rhombohedral Tl3SbTe3 [R3m] / ML-r²SCAN+rVV10 / average volume per atom: 34.7 Å³/atom
TaC(100) (Fm-3m) on Bi12SiO20(100) (I23) / ML-r²SCAN+rVV10 / interface dipole potential: 0.08 eV
monoclinic La3WO5(OH)3 [P21/m] / ML-r²SCAN+U / shear wave velocity: 2.44 km/s
hexagonal HfGe3Al2 [P63/mmc] / ML-r2SCAN meta-GGA / electronic density of states at the Fermi level N(E_F): 0.321 per eV per atom
hexagonal Au5Pb [P6/mmm] / ML-r2SCAN meta-GGA / ε″ (interband, 2 eV): 15.1
tetragonal RbCeCu2F8 [I422] / ML-HSE06 hybrid DFT / predicted smallest direct gap: 1.58 eV
tetragonal Eu2Be2HfO7 [P-421m] / ML-r²SCAN shifted to the HSE06 gap / Δn (long-wavelength limit): 0.045
monoclinic C11H12Ge4O [C2/c] / ML-r²SCAN with spin–orbit coupling / k-linear spin-splitting coefficient of the valence band: 0.0000 eV Å
Hf4Ni2AsP [Pm] / ML-r2SCAN meta-GGA / figure of merit ρλ along the optimal transport axis: 10.5 ×10⁻¹⁶ Ω m²
monoclinic CsICl4 [C2/c] / ML-r²SCAN+rVV10 / density: 3.29 g/cm³
monoclinic Ca4PBr5 [C2/m] / ML-r²SCAN+rVV10 / vibrational free energy at 1000 K: -450 meV/atom
orthorhombic V2RhPt3 [Pmm2] / ML-r2SCAN meta-GGA / ε″ (interband, 1.25 eV): 44.1